Estimated by a model fitted to DFT

monoclinic hafnium dioxide, complex of interstitial Cr and a Cd substitutional on Hf (Cr_i–Cd_Hf) by surrogate DFT-HSE06 → pairing energy (> 0 is attractive) for neutral defects 6.01 eV